ML estimates for materials that may not exist (not calculations)

compound, space group, case, functional, E_surf [J/m²]
RbKPbSnBr2Cl4, P-1, (001) surface, ML-r²SCAN+rVV10, 0.2
Pd4Ba2As, P4/mmm, (115) surface, ML-r2SCAN, 0.6